ML-r2SCAN meta-GGA predicts that the (105) surface of Mg2Ni3Cd3 (P4/mmm) has a surface energy γ of 1.02 J/m².

ML-r2SCAN meta-GGA gives CsSc3Te5 (C2/m, no. 12) a static k value of 19.9.

ML-r²SCAN+rVV10 with HSE06 band edges predicts that PtSe2 (0001) [P-3m1] on a MgCN2 (01-12) [R-3m] substrate (remark: this method failed a lab check) has an n-type Schottky barrier height of 3.81 eV.

ML-HSE06 with spin–orbit coupling predicts that In0.6875Al0.3125As0.75P0.25/MgS0.125Se0.3125Te0.5625 on In0.125Ga0.875As(001) (remark: this method failed a lab check) has a valence band offset of In0.6875Al0.3125As0.75P0.25 with respect to MgS0.125Se0.3125Te0.5625 of 0.53 eV.

ML-r2SCAN meta-GGA predicts that amorphous Al0.63Si0.37O0.402N0.855 (remark: a learned potential made the glass) has a static relative permittivity of 9.4.

ML-r²SCAN+U gives TmMn2O6 (P-31m, no. 162) a G-modulus of 68 GPa.

ML-r2SCAN meta-GGA gives amorphous Ga0.63Y0.32Ti0.05O0.844N0.454 (remark: a learned potential made the glass) a formation energy per atom of -2.12 eV/atom.

ML-r2SCAN meta-GGA predicts that Li3Mn8O16 (Pm) has a formation enthalpy of -2.06 eV/atom.

ML-r²SCAN+rVV10 predicts that Dy3GaS6 (Cmc2_1, no. 36) has an average electron effective mass of 0.83 mₑ.

ML-r²SCAN with HSE06 band edges predicts that a strontium vacancy in Sr4AgSeCl3F4 (C2/c, no. 15) (in the growth that favours it most) (remark: further charges may be stable) has a defect formation energy at mid-gap of 0.17 eV.

ML-r2SCAN meta-GGA gives CrHfSi2 (Amm2, no. 38) a formation enthalpy of -0.46 eV/atom.

ML-r2SCAN meta-GGA gives gold in nickel at 750 K a grain-boundary segregation free energy ΔG_seg of -0.60 eV.

ML-r²SCAN+rVV10 predicts that amorphous Ni64Ta30Si6 oxide (remark: a learned potential made the glass) has a mass density of 6.61 g/cc.

ML-r2SCAN meta-GGA predicts that amorphous SiO2/HfO2 with an oxide layer of 50% Ga and 50% Yb (remark: a learned potential made the glass; this method failed a lab check; the HfO2 is largely crystalline) has a Vt shift of -0.069 V.

ML-r2SCAN meta-GGA predicts that amorphous Bi30Ag6S64 (remark: a learned potential made the glass) has a static relative permittivity of 20.8.

ML-r²SCAN and r²SCAN+rVV10 gives K3In3SnS8 (R-3m) an ε∞ of 5.12.

ML-HSE06 with spin-orbit coupling where it matters, averaged at 300 K gives In8Mo3WN16 (I-42d, no. 122) an avg. mh* at the HSE06 level of 1.89 mₑ.

ML-r2SCAN meta-GGA predicts that a-HfO2 with a BeAl overlayer (remark: a learned potential made the glass; this method failed a lab check) has an effective work function of 3.46 eV.

ML-r²SCAN+rVV10 with HSE06 band edges predicts that Al vacancy in BaAlAsSe (R3m) (remark: further charges may be stable) has a charge-state transition level (+/0) referenced to the VBM of 0.53 eV.

ML-r²SCAN, from the Fermi surface predicts that Mn3Pt3Al (R3m, no. 160) has a ⟨ħω_p⟩ of 3.31 eV.

ML-r²SCAN+rVV10 predicts that Mn4Ag3H3 (R-3m, no. 166) has an estimated electronic band gap of 0.00 eV.

ML-r²SCAN+rVV10 predicts that Cs4Zr5O12 (P-3m1, no. 164) has an estimated electronic band gap of 3.90 eV.

ML-r²SCAN+rVV10 with HSE06 band edges gives phosphorene monolayer contacted by PtTe2 (remark: this method failed a lab check) an n-type Schottky barrier height of 0.53 eV.

ML-r2SCAN meta-GGA predicts that Zn3(BO3)2 (Imm2) (at 300 K) has an isotopically pure lattice thermal conductivity of 9.1 W/(m·K).